These notes report only estimates from a machine-learned model of what the named methods would give, not calculations or measurements. Some random noise has been added.

With estimated r2SCAN meta-GGA, the relaxed film-substrate work of separation for the Cu (111)/B-terminated ReB2 (0001) junction incorporating sulfur impurities at 1.4e15 cm⁻² (remark: not checked against measurements) is about 0.4 J/m^2.
Turning to one gallium atom in place of a host Si atom at an interface site in the Zr5Ge3/Si (110) stack (remark: an idealized interface), the estimated r2SCAN meta-GGA segregation energy (minimum dopant energy over interface sites minus its energy within the semiconductor) amounts to -1.2 eV.
According to estimated HSE06 hybrid DFT, the trap binding energy (last interstitial only, all species neutral, positive if trapped) for palladium at an interstitial site trapped by the Bi2V cluster in Si-I equals 2.3 eV.
Here the binding energy (positive if they attract) (between neutral defects) for a nearest-neighbor Nb_i–Pd_Ge pair in α-Ge is given by estimated HSE06 hybrid DFT as about 1.8 eV.
For a system consisting of β-gallia-type Ga2O3 (100) covered first with 11.4 fluorine atoms per square nanometre and then with Mo (110) (remark: not checked against measurements), the estimated r2SCAN meta-GGA relaxed work of separation (impurity left on the energetically preferred surface) is 0.1 J/m^2.
Question: For Ga on Al's site next to interstitial Ta in wurtzite AlN (P63mc), what is the complex binding energy (positive = bound) for neutral pair from neutral constituents in estimated HSE06 hybrid DFT? Answer: about 1.2 eV.
The binding energy (positive if they attract) (between neutral defects) for substitutional Ba on the Si site neighboring substitutional Pd on the Si site in 4H-silicon carbide (P6_3mc), according to estimated HSE06 hybrid DFT, is 0.53 eV.
In this work, the binding energy E_b (isolated defects minus complex) for neutral pair from neutral constituents for interstitial N next to interstitial Pt in zinc-blende SiGe (F-43m, an ordered alloy) at the estimated HSE06 hybrid DFT level is about 2.3 eV.
For the incremental interstitial binding energy for diamond cubic Si (Fd-3m) containing interstitial scandium attached to a cluster of three As substituted next to a vacancy (remark: all defects neutral), the estimated HSE06 hybrid DFT value is 2.65 eV.
Note that the estimated r2SCAN meta-GGA segregation energy (final minus initial energy as the dopant leaves the semiconductor interior for the best interface site) for interstitial tantalum located at the Ge (110)/Re (hcp) boundary (remark: an idealized interface) is -3.3 eV.
In estimated r2SCAN meta-GGA, the work of separation (relaxed, with the impurity staying on whichever surface gives the lower energy) associated with the Cu (001)/CoSi (110) interface after the addition of 12.9 atoms of magnesium per square nanometre (remark: not checked against measurements) is 2.5 J/m^2.
As for the Au-B pair (Au_i–B_Ge) in diamond-cubic Ge (Fd-3m), the binding energy (positive if they attract) (between neutral defects) with estimated HSE06 hybrid DFT comes out at 0.9 eV.
For the (H_i + Ta_In) complex in bixbyite In2O3, the binding energy Eb (neutral defects, positive if bound) expected from estimated HSE06 hybrid DFT is 0.1 eV.
For the Nb (110)/V2C (111) junction incorporating 1/3 ML of carbon (remark: this method has passed no lab check, and failed one on pairs that react), we find the estimated r2SCAN+rVV10 work of separation to be 4.5 J/m^2.
The estimated HSE06 hybrid DFT number for the pairing energy (energy cost of separating the pair) for neutral pair from neutral constituents of N on P's site next to interstitial Cu in zinc-blende InP (F-43m) is 0.6 eV.
For the bulk-to-interface transfer energy (dopant energy at the best interface site minus that in the semiconductor) of a single sulfur interstitial at the Ge (001) face beneath a layer of Sn (remark: an idealized interface), estimated r2SCAN meta-GGA yields -2.40 eV.
If estimated HSE06 hybrid DFT is used for the Ru_Si–Zn_i pair in zinc-blende SiGe (atomically ordered alloy), the resulting association energy (neutral defects, > 0 is attractive) is 1.9 eV.
